Estimates for ideal, clean interfaces

Formula; Theory; Remark; Work of separation [J/m²]
P21/m Nb2Se3(10-1) on Fd-3m YNi2(100); ML-estimated r2SCAN+rVV10; -; 1.81
SrTl(100)/TlErS2(0001); ML-estimated r2SCAN+rVV10; this method failed a lab check: work of separation; 1.01
Pnnm CrB4(101) on Fm-3m Co2MnGe(110); ML-estimated r2SCAN+rVV10; -; 3.85
FePt(100)/Nb3Au(100); ML-estimated r2SCAN+rVV10; -; 4.63
P4/mmm CoPt(100) on Fm-3m KH(110); ML-estimated r2SCAN+rVV10; this method failed a lab check: work of separation; 1.62
Fm-3m Au(100) on P63/mcm Y5Ge3(10-10); ML-estimated r2SCAN+rVV10; -; 3.31
P6/mmm ThIr5(0001) on Fm-3m MgSe(100); ML-estimated r2SCAN+rVV10; this method failed a lab check: work of separation; 1.95
DyH2(110)/Ni2Si(001); ML-estimated r2SCAN+rVV10; -; 3.02